GdLa₃O (Pm-3m, #221) | ML-r2SCAN+rVV10 | spectral reflectance R(λ) at 650 nm: 68.7 %
AgCsClF (P6₃mc, #186) | ML-r2SCAN+rVV10 shifted to the HSE06 gap | Vd: 32.1